Surrogate-model predictions

wurtzite GaN, hafnium–beryllium defect pair (Hf_{Ga}–Be_{Ga}) by ML-DFT-HSE06 => binding energy Eb (Be_{Ga}^-1 + Hf_{Ga}^+1 ⇌ (Be_{Ga}–Hf_{Ga})^0, positive = bound) 0.59 eV
diamond (C), hydrogen–tellurium defect pair (H_{i}–Te_{C}) by estimated DFT-HSE06 (remark: shallow levels aren't counted) => (+1/0) charge transition level above the VBM 4.4 eV
cubic Sc2O3 (space group Ia-3), N on O's site next to interstitial Co by ML-estimated DFT-HSE06 => binding energy Eb (N_{O}^+2 + Co_{i}^+2 ⇌ (N_{O}–Co_{i})^+4, positive = bound) -0.48 eV
fluorite-type CaF2 (space group Fm-3m), V_{Ca}-mediated Nb_{Ca} diffusion, net charge 0 by ML-predicted DFT-r2SCAN => migration barrier 2.81 eV
zincblende SiGe, germanium–sulfur defect pair (Ge_{i}–S_{Si}), long-range-ordered alloy by ML-estimated DFT-HSE06 => binding energy Eb (Fermi energy at the valence band edge, positive = bound) -0.14 eV
zincblende GaAs (space group F-43m), silicon–chlorine defect pair (Si_{Ga}–Cl_{As}) by ML-predicted DFT-HSE06 => binding energy Eb (Fermi energy at mid-gap, positive = bound) -0.31 eV
monoclinic HfO2 (space group P21/c), interstitial Li next to interstitial O by surrogate DFT-HSE06 (remark: shallow levels aren't counted) => (+2/+1) charge transition level above the VBM 0.6 eV
corundum (Al2O3), oxygen–potassium defect pair (O_{i}–K_{Al}) by estimated DFT-HSE06 (remark: shallow levels aren't counted) => (-2/-4) charge transition level above the VBM 4.95 eV